Output of a DFT surrogate (not calculations).

With ML-r²SCAN, we obtain for Nb4TaLaBa9O23 in P-3m1, no. 164 an electronic permittivity of 4.3.